Ta4SnC3 exhibits an ML-estimated elastic modulus of 290 GPa.

So the ML-estimated elastic modulus of NiAl₂ is 132 GPa.